Approximate values from a learned model for real and hypothetical materials (not calculations).

With ML-r2SCAN+rVV10 with HSE06 band edges, we obtain for a Hg vacancy (VHg) in Ag2Ge3Hg3S6 (space group #119) (remark: further charges may be stable) a transition level above valence band (0/-1) of 0.12 eV.
Calculations on C on O's site in PrBO3 (space group P21/m) with ML-HSE (remark: further charges may be stable; 4f levels left out) yield a transition level above valence band (0/-1) of 3.17 eV.
Calculations on a Mg atom occupying a Zn lattice site (MgZn) in PdTe15Zn15 (space group #31) with ML-HSE (remark: further charges may be stable) yield a transition level above valence band (0/-1) of 1.67 eV.
With ML-DD-RSH-CAM, we obtain for a Sn atom occupying a Sb lattice site (SnSb) in KSb (space group #14) (remark: further charges may be stable) a transition level above valence band (0/-1) of 0.99 eV.
Calculations on a N atom occupying a S lattice site (NS) in Co3InS2Sn (space group #166) with ML-r2SCAN with HSE06 band edges (remark: further charges may be stable) yield a transition level above valence band (0/-1) of 0.25 eV.
With ML-HSE, we obtain for an O atom occupying an As lattice site (OAs) in As3Be2GeRa (space group #52) (remark: further charges may be stable) a transition level above valence band (0/-1) of 0.49 eV.
Calculations on a W atom occupying a Nb lattice site (WNb) in N3NbSr2 (space group #15) with ML-DD-RSH-CAM (remark: further charges may be stable) yield a transition level above valence band (0/-1) of 3.51 eV.
Calculations on interstitial F in NiF2 (space group P42/mnm) with ML-HSE (remark: further charges may be stable) yield a transition level above valence band (0/-1) of 1.99 eV.
With ML-HSE, we obtain for a Ga atom occupying a Zr lattice site (GaZr) in Ruddlesden–Popper Ba3O7Zr2 (remark: further charges may be stable) a transition level above valence band (0/-1) of 0.78 eV.
With ML-HSE, we obtain for a Mg vacancy (VMg) in MgNbO2 (space group #194) (remark: further charges may be stable) a transition level above valence band (0/-1) of 0.23 eV.
Calculations on a Se vacancy (VSe) in AgAlSe4Zn2 (space group #121) with ML-r2SCAN with HSE06 band edges (remark: further charges may be stable) yield a transition level above valence band (0/-1) of 2.01 eV.
Calculations on a Fe atom occupying an In lattice site (FeIn) in Al3InP4 (space group #215) with ML-DD-RSH-CAM (remark: further charges may be stable) yield a transition level above valence band (0/-1) of 1.12 eV.
Calculations on a P self-interstitial (P_i) in LaO4P (space group #14) with ML-r2SCAN with HSE06 band edges (remark: further charges may be stable) yield a transition level above valence band (0/-1) of 4.58 eV.
Calculations on a N atom occupying an O lattice site (NO) in O12SeY6 (space group #148) with ML-HSE (remark: further charges may be stable) yield a transition level above valence band (0/-1) of 2.06 eV.
With ML-r2SCAN with HSE06 band edges, we obtain for a Cd vacancy (VCd) in CdMg2S5Zn2 (space group #36) (remark: further charges may be stable) a transition level above valence band (0/-1) of 1.25 eV.
With ML-HSE, we obtain for a N atom occupying an O lattice site (NO) in AgO2Sc (space group #166) (remark: further charges may be stable) a transition level above valence band (0/-1) of 1.09 eV.
Calculations on Dy on K's site in KBO2 (space group I-42d) with ML-r2SCAN with HSE06 band edges (remark: further charges may be stable; 4f levels left out) yield a transition level above valence band (0/-1) of 6.68 eV.
With ML-r2SCAN with HSE06 band edges, we obtain for N on O's site in Li2O2 (space group C2/m) (remark: further charges may be stable) a transition level above valence band (0/-1) of 3.77 eV.
Calculations on a Sm substitutional on Sn in BeSnAsP (space group I2$_{1}$2$_{1}$2$_{1}$, No. 24) with ML-r2SCAN with HSE06 band edges (remark: further charges may be stable; 4f levels left out) yield a transition level above valence band (0/-1) of 0.04 eV.
With ML-HSE, we obtain for Ca vacancy in Ba4Ca6Ce5O20 (space group P2) (remark: further charges may be stable) a transition level above valence band (0/-1) of 0.93 eV.
With ML-HSE, we obtain for F vacancy in CaSn2F6 (space group P-1) (remark: further charges may be stable) a transition level above valence band (0/-1) of 3.42 eV.
Calculations on a N atom occupying an O lattice site (NO) in MoO4Sr (space group #14) with ML-r2SCAN with HSE06 band edges (remark: further charges may be stable) yield a transition level above valence band (0/-1) of 2.56 eV.
Calculations on a Mg atom occupying a Sc lattice site (MgSc) in C3Sc4 (space group #220) with ML-DD-RSH-CAM (remark: further charges may be stable) yield a transition level above valence band (0/-1) of 0.00 eV.
Calculations on Cl vacancy in C8H22CeCl3O3 (space group P-1) with ML-r2SCAN with HSE06 band edges (remark: further charges may be stable) yield a transition level above valence band (0/-1) of 4.18 eV.
Calculations on an Al atom occupying a Zn lattice site (AlZn) in BeTe4Zn3 (space group #215) with ML-r2SCAN+rVV10 with HSE06 band edges (remark: further charges may be stable) yield a transition level above valence band (0/-1) of 2.29 eV.
With ML-r2SCAN+rVV10 with HSE06 band edges, we obtain for Li on Be's site in ZnBeTe2 (space group Pmn21) (remark: further charges may be stable) a transition level above valence band (0/-1) of 0.04 eV.
Calculations on a F self-interstitial (F_i) in CaF4Li2 (space group #97) with ML-HSE (remark: further charges may be stable) yield a transition level above valence band (0/-1) of 2.47 eV.
With ML-r2SCAN+rVV10 with HSE06 band edges, we obtain for S on As's site in Sr3AlAs3 (space group Cmce) (remark: further charges may be stable) a transition level above valence band (0/-1) of 1.68 eV.
Calculations on Ga vacancy in YZn2Ga3SiO10 (space group Cmcm) with ML-HSE (remark: further charges may be stable) yield a transition level above valence band (0/-1) of 1.53 eV.
Calculations on Tl vacancy in ScTl3O6 (space group P1) with ML-HSE (remark: further charges may be stable) yield a transition level above valence band (0/-1) of 1.18 eV.
With ML-HSE, we obtain for Li on Gd's site in Gd4Sc4W3MoO24 (space group P1) (remark: further charges may be stable) a transition level above valence band (0/-1) of 1.13 eV.
With ML-r2SCAN with HSE06 band edges, we obtain for a N atom occupying an O lattice site (NO) in BiCo3O8 (space group #12) (remark: further charges may be stable) a transition level above valence band (0/-1) of 1.63 eV.